Surrogate-model predictions

surrogate r2SCAN+rVV10 gives I41/amd Mo2N(001) deposited on Cmcm NbB(001) a work of separation of 4.2 J/m².

surrogate r2SCAN+rVV10 gives Fm-3m ThO2(111) deposited on P63/mmc BaAgP(0001) a work of separation of 0.38 J/m².

surrogate r2SCAN+rVV10 predicts that P6/mmm ScB2(10-11) deposited on P42/mnm MgH2(110) (remark: this method failed a lab check: work of separation) has a work of separation of 1.6 J/m².

surrogate r2SCAN+rVV10 gives Fm-3m Cu(100) deposited on I4/mcm W5Si3(100) a work of separation of 2.93 J/m².

surrogate r2SCAN+rVV10 predicts that Fm-3m ThN(111) deposited on Cmcm ZrSi(001) has a work of separation of 2.69 J/m².

surrogate r2SCAN+rVV10 predicts that F-43m AlP(110) on Fd-3m Ge(100) has a work of separation of 1.4 J/m².

surrogate r2SCAN+rVV10 predicts that Pm-3m YB6(110) deposited on I-42d AgGaS2(101) (remark: this method failed a lab check: work of separation) has a work of separation of 1.36 J/m².

surrogate r2SCAN+rVV10 gives Fm-3m Fe3Al(100) on R-3m Ba3Nb2O8(01-12) (remark: this method failed a lab check: work of separation) a work of separation of 1.02 J/m².